Compound	Space group	Theory	e⁻ polaron binding energy [meV]
Ca2(BO3)F	Pnma	ML-r2SCAN	186
BaRaGaF7	P2/c, #13	ML-r2SCAN	182
LiCu2SbO4	C2/c, #15	ML-r2SCAN	68
Sr3MgSc5Ag3Se7S6	P3m1, #156	ML-r2SCAN	65
CoF3	Fd-3m, #227	ML-r2SCAN	275
RaCaLa4Zn2S10	R3, #146	ML-r2SCAN	71
CsSr5Bi3Se9S	P1	ML-r2SCAN+rVV10 and r2SCAN	34
RbAsSe3	Cmc2_1, #36	ML-r2SCAN+rVV10 and r2SCAN	21
Si6Sn4Se15S5	P31m, #157	ML-r2SCAN+rVV10 and r2SCAN	20
Y2Sn2Te5	P-3m1, #164	ML-r2SCAN+rVV10 and r2SCAN	15
Ca(SCN)Cl	P2_1/m, #11	ML-r2SCAN	157
NaNb3O8	Fmmm	ML-r2SCAN	195